Calculated results with some random noise added

monoclinic ZrO2, 1NN complex of a vacant Zr site with Ta occupying one Zr site by approximate HSE06 (remark: the host may rearrange around Ta_Zr–v_Zr(+1); the host may rearrange around v_Zr(0); v_Zr can rearrange into a lower defect) => binding energy (attraction positive) for Ta_Zr(+1) + v_Zr(0) → Ta_Zr–v_Zr(+1) 0.57 eV
bixbyite In2O3 (space group Ia-3), Mg_In-Sn_In complex by approximate HSE06 (remark: the host may rearrange around Mg_In(+1)) => complex binding energy with E_F at the host's own trapped hole's level -0.33 eV
monoclinic HfO2, nearest-neighbor pair of Sr on the Hf site and Nb replacing a Hf atom by approximate HSE06 => pair binding energy at total charge -1 0.47 eV
wurtzite GaN (space group P63mc), Be on Ga's site next to Fe on Ga's site by approximate HSE06 => equilibrium binding energy at the valence band's top 0.11 eV
diamond cubic Si (space group Fd-3m), Ge on Si's site next to Se on Si's site by approximate HSE06 => binding energy of the neutral pair -0.2 eV
2H-AlN, nearest-neighbor pair of Zn on the Al site and Be replacing an Al atom by approximate HSE06 => charge-conserving binding energy for Be_Al(0) + Zn_Al(-1) → Be_Al–Zn_Al(-1) 0.25 eV
β-Ga2O3, Li on Ga's site next to Si on Ga's site by approximate HSE06 => binding energy of the neutral pair 3.69 eV
zinc-blende SiGe, F interstitial paired with a single Ge vacancy at nearest-neighbour distance, an ordered alloy by approximate HSE06 (remark: v_Ge–F_i(0) can rearrange into a lower defect; v_Ge–F_i can rearrange into a lower defect; v_Ge(0) can rearrange into a lower defect; F_i can rearrange into a lower defect) => binding energy (positive if they attract) (between neutral defects) 2.76 eV
crystalline InGaZnO4, with Ga and Zn ordered in rows, gallium vacancy beside hafnium substituting for indium by approximate HSE06 (remark: Hf_In–v_Ga(+2) can rearrange into a lower defect; the host may rearrange around Hf_In–v_Ga(+2); Hf_In–v_Ga can rearrange into a lower defect; the host may rearrange around v_Ga(0); v_Ga can rearrange into a lower defect) => complex binding energy, Hf_In(+1) + v_Ga(0) + h⁺ → Hf_In–v_Ga(+2) 0.63 eV
α-Al2O3 (space group R-3c), Ca on Al's site next to Ca on Al's site by approximate HSE06 (remark: the host may rearrange around Ca_Al–Ca_Al(+2)) => Fermi-level-dependent binding energy at the valence band's top 0.35 eV
4H-SiC (space group P63mc), Al_Si-Al_Si complex by approximate HSE06 => complex binding energy, Al_Si(-1) + Al_Si(-1) → Al_Si–Al_Si(-2) -0.15 eV
HfZrO4 (space group Pc), H interstitial beside Ta replacing a Hf atom, an ordered alloy by approximate HSE06 (remark: some electrons of Ta_Hf–H_i(-6) may be the host's own; Ta_Hf–H_i(-6) may not be converged; the host may rearrange around Ta_Hf–H_i(-6); Ta_Hf(-5) may not be converged) => association energy for Ta_Hf(-5) + H_i(-1) → Ta_Hf–H_i(-6) 0.15 eV
bulk 2H-WSe2, complex of a phosphorus atom occupying a selenium site and a hydrogen interstitial by approximate HSE06 => neutral complex dissociation energy 2.45 eV
beta-Si3N4 (space group P63/m), one Al atom in place of a host Si atom and one Si atom in place of a host N atom side by side by approximate HSE06 (remark: Al_Si–Si_N(+4) may not be converged) => binding energy (attraction positive) for Al_Si(0) + Si_N(+2) + 2 h⁺ → Al_Si–Si_N(+4) 3.23 eV
hexagonal La2O3, Y substituting for La directly beside Sr at a site normally held by La by approximate HSE06 => defect-pair binding energy for Sr_La(-1) + Y_La(0) → Sr_La–Y_La(-1) -0.07 eV
c-BN, oxygen atom occupying a nitrogen site next to oxygen replacing a nitrogen atom by approximate HSE06 => binding energy for O_N(-1) + O_N(+1) → O_N–O_N(0) 2.12 eV